This document contains no calculations or measurements, only machine-learned estimates of what each named method would give. Some random noise has been added.

If you need the neutral-pair binding energy (positive when the pair is more stable than its separate neutral parts) for SiGe with the Zr interstitial sitting right next to B at an interstitial site, surrogate HSE06 gives 2.06 eV.
Result for a complex of the Sc interstitial and Zn occupying one Si site at nearest-neighbour separation in SiGe (remark: all defects neutral), surrogate HSE06 level, defect-pair binding energy: about 2.4 eV.
System: Si containing interstitial Pd attached to the vacancy-centred In2V cluster; functional: surrogate HSE06; incremental binding energy (separate cluster and interstitial minus the combined complex, all neutral): 2.2 eV.
When C on the Ge sublattice with one Be atom in place of a host Ge atom as its nearest neighbour in Ge (Fd-3m) is treated with surrogate HSE06, the pair binding energy (neutral charge states, negative if unbound) is 0.29 eV.
If you need the interstitial trapping energy (energy before capture minus energy after, neutral charge states throughout) for the complex formed when one Ni atom in an interstitial position joins the Zn3V cluster in silicon, surrogate HSE06 gives 1.7 eV.
In the case of a single Ti atom replacing Ge paired with an extra Co atom between lattice sites at nearest-neighbour distance in germanium, the binding energy (neutral pair relative to its separate neutral parts, positive if bound) from surrogate HSE06 is about 1.59 eV.
For a complex of a single Ni atom replacing In and one C atom in place of a host P atom at nearest-neighbour separation in zinc-blende InP, the pair dissociation energy (energy needed to split the neutral pair into isolated neutral defects) at the surrogate HSE06 level of theory is about -0.1 eV.
If surrogate r2SCAN is used for the Mn_i defect at an interface site in the amorphous HfTiO4/Si(001) stack (remark: an idealized interface; a learned potential made the glass), the resulting segregation energy is about 0.0 eV.
As for the B_i defect placed at the NiGa-on-Ge(001) interface (remark: an idealized interface), the bulk-to-interface transfer energy (dopant energy at the best interface site minus that in the semiconductor) with surrogate r2SCAN comes out at -2.6 eV.
At the surrogate HSE06 level, the pairing energy (isolated neutral defects minus neutral pair, positive if bound) for monoclinic ZrO2 with In on the Zr sublattice sitting right next to the C interstitial is about 1.6 eV.
Note that the surrogate r2SCAN+rVV10 relaxed work of adhesion for Sn(100) deposited over 14.1 O atoms per square nanometre on rock salt-type LiF(001) (remark: this method failed a lab check: a work of adhesion's change between two substrates) is 0.4 J/m².
Surrogate HSE06 predicts the binding energy for Cl occupying one O site immediately neighbouring the Mo_Sc substitutional defect in Sc2O3 (Ia-3) (remark: all defects neutral) to be 0.18 eV.
We report the surrogate HSE06 neutral binding energy (referenced to the two isolated neutral defects, positive if pairing is favoured) for Cd at a site normally held by B in the first coordination shell of substitutional vanadium on the B site in BAs (F-43m) as about 2.0 eV.
Turning to the nearest-neighbour pair of the In-on-La substitution and a single Zr atom replacing La in hexagonal La2O3, the surrogate HSE06 pair stabilization energy (energy saved by combining two neutral defects into a neutral complex) amounts to about 0.8 eV.
